Approximate values from a learned model for real and hypothetical materials:

NiAl (110)/Bi2O3 (−101) was studied in ML-r2SCAN+rVV10 with HSE06 band edges, where its Schottky barrier height for electrons equals 1.29 eV.
Within ML-r2SCAN+rVV10 with HSE06 band edges, Bi(0001) on Y2Si2O7(111) (thortveitite structure) is found to have a Schottky barrier height for electrons of 3.00 eV.
Within ML-r2SCAN+rVV10 with HSE06 band edges, Au (001)/TiO2-terminated SrTiO3 (001) is found to have a Schottky barrier height for electrons of 0.68 eV.
Within ML-r2SCAN+rVV10 with HSE06 band edges, Ru (0001)/HfGeO4 (112) is found to have a Schottky barrier height for electrons of 2.85 eV.